Neural-network predictions for real and hypothetical materials (not simulated directly).

[ML-r²SCAN+U] monoclinic SrCoGe2O6 [C2/c, #15], (010) face, from the bulk band edges: valence band maximum below the vacuum level = 6.2 eV
[ML-r2SCAN] monoclinic Be2V2O7 [C2/m, #12], (021) face, from the bulk band edges: valence band maximum below the vacuum level = 8.4 eV
[ML-HSE06] MgAl2SnN4 [I-4], (100) surface, from the bulk band edges: valence band maximum below the vacuum level = 6.9 eV
[ML-HSE06] calcium ferrite-type strontium indate, (001) face, from the bulk band edges: valence band maximum below the vacuum level = 6.7 eV